Approximate values from a learned model for real and hypothetical materials

When YPaSe4 (yttrium protactinium selenide) [R-3m, no. 166] is calculated with ML-r²SCANh (remark: without LO-TO splitting), the maximum zone-center phonon frequency (no LO-TO splitting) is 198 cm⁻¹.

When KCoCl3 (potassium cobalt chloride) [Pnma, no. 62] is calculated with ML-r²SCAN+U (remark: without LO-TO splitting), the maximum zone-center phonon frequency (no LO-TO splitting) is 291 cm⁻¹.

When Ca2YFeO6 [Fm-3m] is calculated with ML-r²SCAN+U (remark: without LO-TO splitting), the maximum zone-center phonon frequency (no LO-TO splitting) is 757 cm⁻¹.

We ran ML-r2SCAN on Sc3KSnS7 (scandium potassium tin sulfide) [P63, no. 173] (remark: without LO-TO splitting) and found that its maximum zone-center phonon frequency (no LO-TO splitting) is 392 cm⁻¹.